# A fitted model's guesses for real and hypothetical materials

With ML-HSE06+SOC, we obtain for a MgTe0.875S0.125/Hg0.25Cd0.625Mg0.125Te heterostructure on CdTe(001) (remark: this method failed a lab check) a conduction band offset of the second layer with respect to the first layer of -1.09 eV.

With ML-HSE06+SOC, we obtain for a CdSe/In0.3125Ga0.6875As0.625Sb0.375 heterostructure on GaSb(001) (remark: this method failed a lab check) a conduction band offset of the second layer with respect to the first layer of 0.02 eV.

Calculations on a Mg0.9375Cd0.0625S/GaAs heterostructure on InP(001) with ML-HSE06+SOC (remark: this method failed a lab check) yield a conduction band offset of the second layer with respect to the first layer of -0.79 eV.

With ML-HSE06+SOC, we obtain for a GaSb0.9375As0.0625/Ga0.5625In0.4375As heterostructure on InAs0.5625P0.4375(001) (remark: this method failed a lab check) a conduction band offset of the second layer with respect to the first layer of -0.77 eV.

With ML-HSE06+SOC, we obtain for Al0.375Ga0.625As/Ge on In0.25Ga0.75As(001) (remark: this method failed a lab check) a conduction band offset of the second layer with respect to the first layer of -0.33 eV.

Calculations on an Al0.25Ga0.75As0.6875Sb0.3125/GaSb0.5625P0.4375 heterostructure on GaAs0.9375Sb0.0625(001) with ML-HSE06+SOC (remark: this method failed a lab check) yield a conduction band offset of the second layer with respect to the first layer of 0.08 eV.

Calculations on a Cd0.75Hg0.25Te/CdTe heterostructure on CdTe(110) with ML-HSE06+SOC (remark: this method failed a lab check) yield a conduction band offset of the second layer with respect to the first layer of 0.33 eV.

With ML-HSE06+SOC, we obtain for an InAs/Ga0.6875In0.3125As heterostructure on InAs0.8125Sb0.1875(001) (remark: this method failed a lab check) a conduction band offset of the second layer with respect to the first layer of 0.04 eV.

Calculations on In0.6875Ga0.3125As0.875Sb0.125/Al0.75Ga0.25As0.625Sb0.375 on InP(001) with ML-HSE06+SOC (remark: this method failed a lab check) yield a conduction band offset of the second layer with respect to the first layer of 1.02 eV.

Calculations on a Ga0.0625In0.9375As/Cd0.9375Hg0.0625Se heterostructure on GaAs0.3125Sb0.6875(001) with ML-HSE06+SOC (remark: this method failed a lab check) yield a conduction band offset of the second layer with respect to the first layer of 0.15 eV.

Calculations on a GaP0.6875As0.3125/Ga0.75Al0.25P heterostructure on GaAs(001) with ML-HSE06+SOC (remark: this method failed a lab check) yield a conduction band offset of the second layer with respect to the first layer of -0.20 eV.

With ML-HSE06+SOC, we obtain for an In0.5625Al0.1875Ga0.25P/GaP heterostructure on In0.125Ga0.875As(001) (remark: this method failed a lab check) a conduction band offset of the second layer with respect to the first layer of -0.25 eV.

Calculations on a MgSe/In0.375Al0.1875Ga0.4375As0.6875P0.3125 heterostructure on InP(001) with ML-HSE06+SOC (remark: this method failed a lab check) yield a conduction band offset of the second layer with respect to the first layer of -0.62 eV.

With ML-HSE06+SOC, we obtain for In0.75Ga0.25As/GaAs0.375Sb0.625 on AlAs0.875Sb0.125(110) (remark: this method failed a lab check) a conduction band offset of the second layer with respect to the first layer of 0.58 eV.

Calculations on In0.25Al0.75As0.25P0.75/GaAs0.875P0.125 on GaP(001) with ML-HSE06+SOC (remark: this method failed a lab check) yield a conduction band offset of the second layer with respect to the first layer of 0.46 eV.

With ML-HSE06+SOC, we obtain for an InAs0.125P0.5625Sb0.3125/CdSe0.375Te0.625 heterostructure on GaSb(110) (remark: this method failed a lab check) a conduction band offset of the second layer with respect to the first layer of 0.42 eV.

Calculations on a ZnSe/Al0.75In0.25P heterostructure on Ge(110) with ML-HSE06+SOC (remark: this method failed a lab check) yield a conduction band offset of the second layer with respect to the first layer of 0.04 eV.

With ML-HSE06+SOC, we obtain for In0.375Al0.625N/In0.0625Al0.8125Ga0.125N on GaN(10−10) (remark: this method failed a lab check) a conduction band offset of the second layer with respect to the first layer of 1.05 eV.

Calculations on a Ge/Al0.125Ga0.875As0.5P0.5 heterostructure on Si(110) with ML-HSE06+SOC (remark: this method failed a lab check) yield a conduction band offset of the second layer with respect to the first layer of 0.31 eV.

Calculations on In0.75Ga0.25As0.8125Sb0.1875/In0.1875Al0.8125As0.25Sb0.75 on GaAs0.25P0.75(110) with ML-HSE06+SOC (remark: this method failed a lab check) yield a conduction band offset of the second layer with respect to the first layer of 0.27 eV.

With ML-HSE06+SOC, we obtain for a CdS/InP0.125As0.875 heterostructure on InP(001) (remark: this method failed a lab check) a conduction band offset of the second layer with respect to the first layer of -0.21 eV.

With ML-HSE06+SOC, we obtain for an In0.3125Al0.6875As0.375Sb0.625/Mg0.25Zn0.75Se heterostructure on MgS0.1875Se0.8125(001) (remark: this method failed a lab check) a conduction band offset of the second layer with respect to the first layer of -0.38 eV.

With ML-HSE06+SOC, we obtain for a GaSb/In0.0625Al0.5625Ga0.375As0.4375Sb0.5625 heterostructure on GaSb(001) (remark: this method failed a lab check) a conduction band offset of the second layer with respect to the first layer of 0.12 eV.

Calculations on an In0.875Ga0.125As0.3125P0.6875/Al0.375In0.625As heterostructure on In0.375Al0.625As(001) with ML-HSE06+SOC (remark: this method failed a lab check) yield a conduction band offset of the second layer with respect to the first layer of 0.19 eV.